crystal; symmetry; theory; remark; top optical phonon [cm⁻¹]
V2Si7Ru3Rh5; Pbam; ML-r2SCAN; without LO-TO splitting; 448
Cu2HgSnTeS3; Cm, No. 8; ML-r2SCAN; without LO-TO splitting; 318
cerium(IV) germanate; I41/amd, No. 141; ML-r2SCAN; without LO-TO splitting; 806
Cu3MgS8; R-3, No. 148; ML-r2SCAN+rVV10; without LO-TO splitting; 488